Approximate values from a learned model for real and hypothetical materials (not first-principles results):

ML-r2SCAN gives Ba5(PO4)3F in P63/m an infrared intensity IIR of the strongest IR-active phonon of 4538 km/mol. ML-HSE06 predicts that a fluorine dopant on a sulfur site (F_S) in tetragonal BiGa2S4 in P4/nnc (remark: further charges may be stable) has a (+/0) thermodynamic transition level below the conduction band edge of 1.2 eV.